At the ML-r2SCAN+rVV10 level, RbGeBi (P63mc) shows a bulk modulus of 25.4 GPa.

At the ML-r²SCAN level, largely disordered Ta3Sr on amorphous SiO2 (remark: a learned potential made the glass) shows a work of adhesion W_ad for rigid separation of 3.33 J/m².

At the ML-r²SCAN level, Zn2BeSi3As6 (C2) shows a predicted band gap E_g of 1.38 eV.

According to ML-HSE06, C4H8N2O6U (C2/c) has a predicted band gap E_g of 4.41 eV.

According to ML-r²SCAN, SnPd2Sc (Fm-3m) has a bulk resistivity at room temperature of 51 uOhm cm.

At the ML-r2SCAN+rVV10 with HSE06 band edges level, Al3Sc (111)/Ta2O5 (100) shows an n-type Schottky barrier of 0.58 eV.

According to ML-r2SCAN, from the Fermi surface, W2Pd16Mg3Sr (P6/mmm) has an average plasma frequency of 2.98 eV.

According to ML-r2SCAN with hybrid band edges, amorphous B0.7Ba0.3O1.16N0.13 on GaN (remark: a learned potential made the glass; this method failed a lab check) has a ΔE_c (B0.7Ba0.3O1.16N0.13 relative to GaN) of 2.75 eV.

According to ML-HSE06+D3, NiGe5Pd2Se8 (P-3) has a predicted band gap E_g of 0.11 eV.

At the ML-r2SCAN, quasi-harmonic to first order level, CuSiO (C2) shows a mean linear thermal expansion coefficient at 300 K from r2SCAN of 7.8 ppm/°C.

At the ML-r²SCAN level, the Si (110)–Mo2B interface shows an areal energy density of the interface of 1.16 J/m².

According to ML-r2SCAN+rVV10, bilayer NbCoTe4 (remark: this method failed a lab check) has an interlayer separation energy of 0.365 J/m².

At the ML-r²SCAN level, the (Ta_Zr + Zr_Ta) defect complex in TaZr4As4 (I4/m) (charge: 0) shows an E_f (close antisite pair) of 0.84 eV.

According to ML-HSE06 with spin–orbit coupling, the junction between InAsP (P fraction 0.625) and In0.1875Al0.8125As0.75Sb0.25, pseudomorphic on Al0.5625Ga0.4375As(001) (remark: this method failed a lab check) has a valence-band offset (InAs0.375P0.625 minus In0.1875Al0.8125As0.75Sb0.25) of -0.12 eV.

At the ML-r2SCAN+rVV10 level, Cd (0001)/KBr (001) (remark: this method failed a lab check) shows a work of separation (WoS) of 0.29 J/m².

At the ML-r²SCAN level, Au8Bi4HfY2Ca3 (Immm) shows a bulk modulus of 74 GPa.